Read every value below as a machine-learned estimate of what the stated method would give, not as a calculation or measurement. Some random noise has been added.

For the SeTe3V complex in Si, ML-HSE06 gives the full dissociation energy (cost of separating the cluster into a vacancy and individual dopants, all neutral) as 10.9 eV.
The predicted interstitial trapping energy (energy before capture minus energy after, neutral charge states throughout) for Ge (Fd-3m) containing an interstitial Zn atom attached to a vacant site bordered by three P in substitutional positions, using ML-HSE06, is 4.4 eV.
In this work, the neutral complex binding energy for the first-neighbour pair formed by the Hf monovacancy and the B interstitial in HfZrO4 at the ML-HSE06 level is 8.9 eV.
Entry for Nb substituting for Si in the first coordination shell of Ni occupying one Ge site in SiGe (remark: all defects neutral): ML-HSE06 binding energy = 1.92 eV.
The predicted relaxed film-substrate work of separation for Ta-ended ε-Fe2N-type Ta2N(0001) covered first with 7.5 Mn atoms per square nanometre and then with In(101) (remark: not checked against measurements), using ML-r2SCAN, is 3.10 J/m2.
The ML-r2SCAN relaxed separation work (lower of the values for leaving the impurity on the film or on the substrate) for a film of Os(0001) on TiSi2(010) (C54 structure) with Mn at a dose of 6.2e14 cm^-2 at the interface (remark: not checked against measurements) is 4.5 J/m2.
System: Cu on Si(001) with the Ag interstitial at the interface (remark: an idealized interface); functional: ML-r2SCAN; interface segregation energy (referenced to the dopant inside the semiconductor, negative if the best interface site attracts it): -1.9 eV.
